At the ML-r²SCAN with hybrid band edges level, Hf0.8Ta0.2O2.1 on gallium nitride (remark: a learned potential made the glass; this method failed a lab check) shows an electron barrier of 1.71 eV.
According to ML-r²SCAN with hybrid band edges, after melting in r²SCAN, scandium tantalate on indium phosphide (remark: this method failed a lab check) has an electron barrier of 2.25 eV.
According to ML-r²SCAN with hybrid band edges, Sm0.5Ti0.5O1.5N0.17 on tungsten disulfide monolayer (remark: a learned potential made the glass; this method failed a lab check; 4f levels left out) has an electron barrier of 1.78 eV.
According to ML-r²SCAN with hybrid band edges, Be2N2O5 on 4H-SiC (remark: a learned potential made the glass; this method failed a lab check) has an electron barrier of 1.38 eV.
At the ML-r²SCAN with hybrid band edges level, Ba0.6Si0.4O1.2N0.13 on molybdenum disulfide monolayer (remark: a learned potential made the glass; this method failed a lab check) shows an electron barrier of 3.27 eV.
According to ML-r²SCAN with hybrid band edges, B0.5La0.5Se0.91N0.39 on gallium nitride (remark: a learned potential made the glass; this method failed a lab check) has an electron barrier of 1.30 eV.
At the ML-r²SCAN with hybrid band edges level, amorphous B0.8Ge0.2O1.6 on InGaAs2 (remark: a learned potential made the glass; this method failed a lab check) shows an electron barrier of 4.15 eV.
According to ML-r²SCAN with hybrid band edges, Al0.5Ga0.5O0.91N0.39 on 4H-SiC (remark: a learned potential made the glass; this method failed a lab check) has an electron barrier of -0.44 eV.
At the ML-r²SCAN with hybrid band edges level, amorphous Zr1O1.45N0.36 on Ge (remark: a learned potential made the glass; this method failed a lab check) shows an electron barrier of 1.60 eV.
According to ML-r²SCAN with hybrid band edges, Ti0.8Zr0.2O2 on indium phosphide (remark: a learned potential made the glass; this method failed a lab check) has an electron barrier of 1.30 eV.
According to ML-r²SCAN with hybrid band edges, titanium dioxide on gallium phosphide (remark: a learned potential made the glass; this method failed a lab check) has an electron barrier of 0.04 eV.
According to ML-r²SCAN with hybrid band edges, amorphous Ba0.6Ti0.4O1.4 on GaN (remark: a learned potential made the glass; this method failed a lab check) has an electron barrier of 1.81 eV.
At the ML-r²SCAN with hybrid band edges level, Ta0.8C0.2O2.4 on tungsten diselenide monolayer (remark: a learned potential made the glass; this method failed a lab check) shows an electron barrier of 0.15 eV.
According to ML-r²SCAN with hybrid band edges, Ga2Be2O5 on gallium nitride (remark: a learned potential made the glass; this method failed a lab check) has an electron barrier of 1.29 eV.
According to ML-r²SCAN with hybrid band edges, Ge2Tb2O7 on tungsten diselenide monolayer (remark: a learned potential made the glass; this method failed a lab check; 4f levels left out) has an electron barrier of 1.11 eV.
According to ML-r²SCAN with hybrid band edges, Ta0.5Ti0.5O1.64N0.41 on molybdenum diselenide monolayer (remark: a learned potential made the glass; this method failed a lab check) has an electron barrier of 0.14 eV.
According to ML-r²SCAN with hybrid band edges, Ta0.8Sn0.2O1.46N0.63 on silicon (remark: a learned potential made the glass; this method failed a lab check) has an electron barrier of 0.20 eV.
According to ML-r²SCAN with hybrid band edges, Ta0.6N0.4O2.5 on gallium nitride (remark: a learned potential made the glass; this method failed a lab check) has an electron barrier of 1.17 eV.
According to ML-r²SCAN with hybrid band edges, Hf0.6Zr0.4O2 on molybdenum ditelluride monolayer (remark: a learned potential made the glass; this method failed a lab check) has an electron barrier of 1.55 eV.
At the ML-r²SCAN with hybrid band edges level, amorphous Hg2Y2O5 on GaN (remark: a learned potential made the glass; this method failed a lab check) shows an electron barrier of -0.16 eV.
At the ML-r²SCAN with hybrid band edges level, amorphous Al0.8Ta0.2O1.7 on 4H-SiC (remark: a learned potential made the glass; this method failed a lab check) shows an electron barrier of 0.92 eV.
At the ML-r²SCAN with hybrid band edges level, Ti0.8Zr0.2O2 on silicon (remark: a learned potential made the glass; this method failed a lab check) shows an electron barrier of 0.18 eV.
At the ML-r²SCAN with hybrid band edges level, La0.7Al0.3O1.85 on gallium nitride (remark: a learned potential made the glass; this method failed a lab check) shows an electron barrier of 2.05 eV.
According to ML-r²SCAN with hybrid band edges, Ba0.7Al0.3O1.15 on gallium nitride (remark: a learned potential made the glass; this method failed a lab check) has an electron barrier of 1.42 eV.
According to ML-r²SCAN with hybrid band edges, Tm0.8Hf0.2O0.97N0.42 on 4H-SiC (remark: a learned potential made the glass; this method failed a lab check; 4f levels left out) has an electron barrier of -0.13 eV.
According to ML-r²SCAN with hybrid band edges, amorphous ScTbO3 on GaN (remark: a learned potential made the glass; this method failed a lab check; 4f levels left out) has an electron barrier of 1.52 eV.
According to ML-r²SCAN with hybrid band edges, TiO1.45N0.36 on tungsten disulfide monolayer (remark: a learned potential made the glass; this method failed a lab check) has an electron barrier of -0.08 eV.
According to ML-r²SCAN with hybrid band edges, Mg0.8Ga0.2O1.1 on molybdenum disulfide monolayer (remark: a learned potential made the glass; this method failed a lab check) has an electron barrier of 2.48 eV.
According to ML-r²SCAN with hybrid band edges, Ta0.7La0.3O2.2 on tungsten diselenide monolayer (remark: a learned potential made the glass; this method failed a lab check) has an electron barrier of 1.09 eV.
According to ML-r²SCAN with hybrid band edges, Hf0.8Be0.2O1.8 on gallium nitride (remark: a learned potential made the glass; this method failed a lab check) has an electron barrier of 1.99 eV.
At the ML-r²SCAN with hybrid band edges level, Dy0.7Hf0.3O1.65 on gallium nitride (remark: a learned potential made the glass; this method failed a lab check; 4f levels left out) shows an electron barrier of 1.53 eV.
According to ML-r²SCAN with hybrid band edges, Si0.8Zn0.2O1.8 on SiGe (remark: a learned potential made the glass; this method failed a lab check) has an electron barrier of 2.61 eV.